formula	symmetry	functional	result
Ta3C2N	Immm	ML-r2SCAN	estimated band gap 0.00 eV
LiCa2AlSe4	Pmn21	ML-r2SCAN	electronic permittivity by r2SCAN 4.53
Ti5C4H	P3m1	ML-r²SCAN, from the Fermi surface	mean plasma frequency 3.03 eV
ordered Ba0.4Sr0.6O	Immm	ML-r²SCAN, quasi-harmonic to first order	mean linear thermal expansion at 300 K by r2SCAN 14.2 10⁻⁶/K